Throughout this document, values are a machine-learned model's estimates of what the named functional would produce, not calculations or measurements. Some random noise has been added.

For reference, the ML-estimated r2SCAN segregation energy (best interface site versus semiconductor bulk, negative values favour pile-up) for an extra Cl atom between lattice sites at the interface of Ge(001) with an overlayer of Sn (white tin) (remark: an idealized interface) is about -4.2 eV.
The ML-estimated r2SCAN data give the segregation energy (negative when the best interface site is more stable than a site inside the semiconductor) for the Hf interstitial located at the Ge(111)/MoSi2 boundary (remark: an idealized interface) as about -2.7 eV.
Going by ML-estimated r2SCAN, the bulk-to-interface transfer energy (dopant energy at the best interface site minus that in the semiconductor) for substitutional Se on the Si site in the interfacial region of Hf/Si(110) (remark: an idealized interface) should be -2.7 eV.
For a system consisting of Gd3Si5 on Ge(110) with a single B interstitial at the interface (remark: an idealized interface), the ML-estimated r2SCAN segregation energy is -3.42 eV.
ML-estimated r2SCAN | one N atom in an interstitial position in the interfacial region of ZrSi2 (C49)/SiGe(110) (remark: an idealized interface) | minimum segregation energy (interface minus semiconductor interior, at the most favourable site) | about -2.6 eV
Density functional theory with ML-estimated r2SCAN puts the interface segregation energy (referenced to the dopant inside the semiconductor, negative if the best interface site attracts it) for interstitial Ni at the interface between Sc5Si3 and Si(111) (remark: an idealized interface) at -2.0 eV.
The entry for a single As atom replacing Si at the boundary between Si(111) and a film of Mo (remark: an idealized interface) records the ML-estimated r2SCAN interface segregation energy as about -1.0 eV.
In ML-estimated r2SCAN, the segregation energy (best interface site versus semiconductor bulk, negative values favour pile-up) associated with the Bi/Ge(001) heterointerface hosting Al occupying one Ge site (remark: an idealized interface) is -0.7 eV.
We report the ML-estimated r2SCAN segregation energy per atom (most stable interface position minus a position inside the semiconductor) for an extra Hf atom between lattice sites where NbAl3 (D022) meets Si(001) (remark: an idealized interface) as about -2.24 eV.
Here the segregation energy for amorphous Tb2O3 on Si(001) with the Bi-on-Si substitution at the interface (remark: an idealized interface; a learned potential made the glass) is given by ML-estimated r2SCAN as -0.9 eV.
Result for a single Se atom replacing Si placed at the ScSb (relaxed from COD 1527139)-on-Si(001) interface (remark: an idealized interface), ML-estimated r2SCAN level, segregation energy: -2.4 eV.
Entry for a single F interstitial where Pt2Si meets Si(110) (remark: an idealized interface): ML-estimated r2SCAN segregation energy (best interface site versus semiconductor bulk, negative values favour pile-up) = -0.6 eV.
We consider one Ta atom in an interstitial position at an interface site in the amorphous Al2Mg2O5/Si(001) stack (remark: an idealized interface; a learned potential made the glass), for which the ML-estimated r2SCAN segregation energy (negative when the best interface site is more stable than a site inside the semiconductor) is -0.3 eV.
The ML-estimated r2SCAN data give the dopant segregation energy (positive if the dopant prefers the semiconductor interior to every interface site) for a single Sb atom replacing Ge at the Ge(001) face beneath a layer of LaS (remark: an idealized interface) as about -0.98 eV.
Property: dopant segregation energy (positive if the dopant prefers the semiconductor interior to every interface site); system: W at an interstitial site at the interface of Si(110) with an overlayer of Os (remark: an idealized interface); ML-estimated r2SCAN value: -2.36 eV.
The value we adopt for the ML-estimated r2SCAN energy of segregation (dopant at the optimal interface site minus dopant in the semiconductor) of an interface between Ca (fcc) and Ge(001) containing the C-on-Ge substitution (remark: an idealized interface) is -1.0 eV.
Estimated segregation energy (best interface site versus semiconductor bulk, negative values favour pile-up) for a single Fe interstitial at the interface of NiGe on Si(001) (remark: an idealized interface) (ML-estimated r2SCAN): -2.6 eV.
When the N interstitial at an interface site in the TaC/Si(001) stack (remark: an idealized interface) is treated with ML-estimated r2SCAN, the segregation energy is -2.2 eV.
